Estimates, from a fitted model

In contrast, NH4NbO3 has an ML-estimated optical refractive index of 1.9.
Caption: MgZn1.85Cd0.15Se3 unit cell. ML-estimated refractive index: 2.37.
Ca0.97Cd0.03I2O6 (P2_1/c)    ML-estimated optical refractive index    1.94
pretty sure the ML-estimated index of refraction of Cr2Na4SiO10 is 1.8